Estimated by a model fitted to DFT

monoclinic ZrO2 in P2_1/c, Zn_i diffusion, doubly positive / estimated r2SCAN meta-GGA / migration barrier: 2.22 eV
SiC in P63mc, N migration by the interstitial mechanism, 4H, charge +1 / ML-estimated r2SCAN meta-GGA / migration barrier: 2.49 eV
θ-Al2O3 in C2/m, Co_i diffusion, doubly positive / estimated r2SCAN meta-GGA / migration barrier: 0.5 eV
wurtzite BeO in P6_3mc, P_i diffusion, singly negative / ML-HSE06 hybrid DFT / migration barrier: 1.5 eV